Machine-learning estimates, not calculations

At the ML-predicted r²SCAN+rVV10 level, a Ge(110)/Cu3TaS4(110) junction shows a W_sep of 0.99 J m-2.
At the ML-predicted r²SCAN+rVV10 level, a Cd(0001)/cubic ZrO2(111) junction (remark: this method failed a lab check: work of separation) shows a W_sep of 0.52 J m-2.
At the ML-predicted r²SCAN+rVV10 level, a TiC(100)/ZnGeP2(110) junction (remark: this method failed a lab check: work of separation) shows a W_sep of 1.09 J m-2.
At the ML-predicted r²SCAN+rVV10 level, Mo(110) on ZrSi(111) (FeB structure) (remark: this method has passed no lab check, and failed one on pairs that react) shows a W_sep of 4.15 J m-2.
At the ML-predicted r²SCAN+rVV10 level, a SrTl(111)/rock-salt NbN(100) junction shows a W_sep of 1.22 J m-2.
At the ML-predicted r²SCAN+rVV10 level, Al3Sc(111) on NbC(110) (rock salt structure) (remark: this method has passed no lab check, and failed one on pairs that react) shows a W_sep of 3.44 J m-2.
At the ML-predicted r²SCAN+rVV10 level, a TbMg(100)/Sn(100) junction shows a W_sep of 2.41 J m-2.
At the ML-predicted r²SCAN+rVV10 level, the Ti-terminated 211 MAX-structured Ti2SC(0001)/Co(0001) interface (remark: this method has passed no lab check, and failed one on pairs that react) shows a W_sep of 4.69 J m-2.
According to ML-predicted r²SCAN+rVV10, a Nb21S8(100)/Sr2PdO3(001) junction (remark: this method failed a lab check: work of separation) has a W_sep of 1.71 J m-2.
At the ML-predicted r²SCAN+rVV10 level, Fm-3m Pt(111) on Pm-3m LaB6(111) shows a W_sep of 3.44 J m-2.
At the ML-predicted r²SCAN+rVV10 level, P42/nmc HfO2(001) on Cmcm InI(010) shows a W_sep of 0.33 J m-2.
At the ML-predicted r²SCAN+rVV10 level, a Ba3SnO(111)/Ti2AlN(0001) junction shows a W_sep of 2.33 J m-2.
According to ML-predicted r²SCAN+rVV10, a V2O5(001)/Si2CN4(100) junction has a W_sep of 0.49 J m-2.
According to ML-predicted r²SCAN+rVV10, a Mn2Au(001)/Pr2O2Te(101) junction (remark: this method failed a lab check: work of separation) has a W_sep of 1.25 J m-2.
At the ML-predicted r²SCAN+rVV10 level, a Cu6Sn5(001)/NbP(101) junction shows a W_sep of 2.5 J m-2.
According to ML-predicted r²SCAN+rVV10, a CoSn2(101)/CuAu(101) junction has a W_sep of 1.97 J m-2.